Surrogate-model predictions for real and hypothetical materials (not first-principles results).

Task: estimate the ML-r2SCAN+rVV10 result for monolayer PtTe2 on Mg(0001).
Answer: unrelaxed work of separation 0.70 J/m²

Task: estimate the ML-r2SCAN+rVV10 result for the ruthenium aluminide (110)–ML zirconium nitride chloride interface.
Answer: unrelaxed work of separation 0.37 J/m²

Q: What does ML-r2SCAN+rVV10 give for the hafnium(0001)–ML platinum ditelluride interface?
A: The unrelaxed work of separation is 2.05 J/m².

Task: estimate the ML-r2SCAN+rVV10 result for the lead(100)–ML molybdenum diselenide interface.
Answer: unrelaxed work of separation 0.38 J/m²

Task: estimate the ML-r2SCAN+rVV10 result for the PdBi₂–ML gallium telluride interface.
Answer: unrelaxed work of separation 0.27 J/m²

Task: estimate the ML-r2SCAN+rVV10 result for monolayer GaS on Hf(0001).
Answer: unrelaxed work of separation 5.47 J/m²

Task: estimate the ML-r2SCAN+rVV10 result for the niobium disulfide–ML molybdenum disulfide interface.
Answer: unrelaxed work of separation 0.32 J/m²

Task: estimate the ML-r2SCAN+rVV10 result for the molybdenum(111)–ML molybdenum ditelluride interface.
Answer: unrelaxed work of separation 1.66 J/m²

Task: estimate the ML-r2SCAN+rVV10 result for monolayer SnS on Y(0001).
Answer: unrelaxed work of separation 4.32 J/m²

Task: estimate the ML-r2SCAN+rVV10 result for the molybdenum(111)–ML α-In₂Se₃ (octahedral indium down) interface.
Answer: unrelaxed work of separation 4.28 J/m²

Task: estimate the ML-r2SCAN+rVV10 result for the scandium(101̄0)–ML molybdenum ditelluride interface.
Answer: unrelaxed work of separation 1.84 J/m²

Task: estimate the ML-r2SCAN+rVV10 result for the molybdenum disilicide (110)–ML hafnium disulfide interface.
Answer: unrelaxed work of separation 0.76 J/m²

Task: estimate the ML-r2SCAN+rVV10 result for the AuIn₂(111)–ML arsenene interface.
Answer: unrelaxed work of separation 0.49 J/m²

Q: What does ML-r2SCAN+rVV10 give for monolayer PtS2 on AuIn2(111)?
A: The unrelaxed work of separation is 0.61 J/m².

Task: estimate the ML-r2SCAN+rVV10 result for monolayer WSe2 on Ni(111).
Answer: unrelaxed work of separation 1.07 J/m²

Q: What does ML-r2SCAN+rVV10 give for the tantalum carbide (100)–ML tungsten diselenide interface?
A: The unrelaxed work of separation is 0.60 J/m².